# ML estimates for possibly hypothetical materials (not simulated directly)

ML-DFT-r2SCAN predicts that CoRuNi (space group Immm) has a small-sphere absorption in water over the 700–1350 nm range of 2.17 μm²/μm³.

ML-DFT-r2SCAN predicts that FeGeAu (space group Imm2) has a small-sphere absorption in water over the 700–1350 nm range of 3.72 μm²/μm³.

ML-DFT-r2SCAN predicts that Ru8Pd3NbTb4 (space group P2) has a small-sphere absorption in water over the 700–1350 nm range of 3.36 μm²/μm³.

ML-DFT-r2SCAN predicts that ScHf2Ag2 (space group Cmcm) has a small-sphere absorption in water over the 700–1350 nm range of 5.59 μm²/μm³.

ML-DFT-r2SCAN predicts that InAu2Pd4Ta (space group P4/mmm) has a small-sphere absorption in water over the 700–1350 nm range of 4.53 μm²/μm³.

ML-DFT-r2SCAN gives ZnRhTi (space group P4/nmm) a small-sphere absorption in water over the 700–1350 nm range of 3.77 μm²/μm³.

ML-DFT-r2SCAN gives In3AgCa4 (space group Pmm2) a small-sphere absorption in water over the 700–1350 nm range of 5.40 μm²/μm³.

ML-DFT-r2SCAN predicts that Ga4AgPtSc2 (space group Amm2) has a small-sphere absorption in water over the 700–1350 nm range of 4.37 μm²/μm³.